Estimates for ideal, clean interfaces

{"compound": "Pm-3m NbIr3(110) deposited on Pm-3m MgAg(110)", "method": "estimated r2SCAN+rVV10", "work of separation [J/m²]": 3.8}
{"compound": "Cmcm ScGe(001) on P4/mbm YB4(110)", "method": "estimated r2SCAN+rVV10", "work of separation [J/m²]": 3.14}
{"compound": "Pm-3m ScPd3(100) deposited on C2221 barium metaniobate (001)", "method": "estimated r2SCAN+rVV10", "remark": "this method failed a lab check: work of separation", "work of separation [J/m²]": 1.97}
{"compound": "Fddd RuGa2(001) on Fm-3m LiI(110)", "method": "estimated r2SCAN+rVV10", "work of separation [J/m²]": 0.9}
{"compound": "P63/mmc Tm(0001) on I-42d CuAlS2(101)", "method": "estimated r2SCAN+rVV10", "remark": "this method failed a lab check: work of separation", "work of separation [J/m²]": 2.48}
{"compound": "I4/mmm MoSi2(001) on Fd-3m Si(111)", "method": "estimated r2SCAN+rVV10", "remark": "this method failed a lab check: work of separation", "work of separation [J/m²]": 2.72}
{"compound": "Im-3m niobium(100) deposited on P-3m1 Li2CeP2(10-11)", "method": "estimated r2SCAN+rVV10", "remark": "this method failed a lab check: work of separation", "work of separation [J/m²]": 3.03}
{"compound": "P-6m2 WC(10-10) on Cmcm Ta3N5(023)", "method": "estimated r2SCAN+rVV10", "remark": "this method failed a lab check: work of separation", "work of separation [J/m²]": 2.24}
{"compound": "P6/mmm LaCu2(10-11) deposited on P-6m2 tantalum nitride (11-20)", "method": "estimated r2SCAN+rVV10", "work of separation [J/m²]": 3.01}
{"compound": "P63/mmc ZrNi3(0001) deposited on P63/mmc Ta4AlC3(0001)", "method": "estimated r2SCAN+rVV10", "work of separation [J/m²]": 4.68}
{"compound": "P42/mnm chromium dioxide (100) deposited on I4/mcm pentavanadium trisilicide (110)", "method": "estimated r2SCAN+rVV10", "work of separation [J/m²]": 3.67}
{"compound": "P6322 nickel nitride (0001) deposited on Fm-3m nickel(100)", "method": "estimated r2SCAN+rVV10", "work of separation [J/m²]": 4.47}
{"compound": "Fm-3m Na2S(110) on P63/mmc GaS(0001)", "method": "estimated r2SCAN+rVV10", "work of separation [J/m²]": 0.27}
{"compound": "P-3m1 SrMg2Bi2(10-11) deposited on I41/a hafnium germanate (103)", "method": "estimated r2SCAN+rVV10", "work of separation [J/m²]": 1.84}
{"compound": "Fm-3m Pd(100) on Pm-3m TiIr3(111)", "method": "estimated r2SCAN+rVV10", "work of separation [J/m²]": 4.4}
{"compound": "P63/mmc Mo2GaC(0001) deposited on Fd-3m carbon(100)", "method": "estimated r2SCAN+rVV10", "remark": "this method failed a lab check: work of separation", "work of separation [J/m²]": 5.45}